A (0001) slab of Ba1 Hf1 O8 V2 (P-3m1) was studied in ML-r²SCAN, where its ionisation energy equals 5.82 eV.
The (102) surface of CsLiTe (P4/nmm) was studied in ML-r²SCAN+rVV10, where its ionisation energy equals 3.81 eV.
A (100) slab of Ge1 Mn1 O5 Y1 (C2/c) was studied in ML-r²SCAN, where its ionisation energy equals 5.96 eV.
A (10-12) slab of Al1 O6 W1 Y1 (P-31c) was studied in ML-r²SCAN, where its ionisation energy equals 7.01 eV.
A (11-20) slab of Hg1 Se2 Zn1 (R3m) was studied in ML-r²SCAN+rVV10, where its ionisation energy equals 5.69 eV.
A (210) slab of Cd2 P3 Sb1 Si2 (C2) was studied in ML-r²SCAN, where its ionisation energy equals 5.35 eV.
Within ML-r²SCAN+rVV10, a (010) slab of Ge1 Mg1 N2 (Pna2₁) is found to have an ionisation energy of 5.57 eV.
A (20-1) slab of Ag4 S11 Sc6 (C2) was studied in ML-r²SCAN+rVV10, where its ionisation energy equals 5.73 eV.